Estimates for ideal, clean interfaces

| compound | theory | work of separation [J/m²] |
|---|---|---|
| chalcopyrite AgGaTe2(101)/half-Heusler YPtSb(100) junction | surrogate r²SCAN+rVV10 | 1.15 |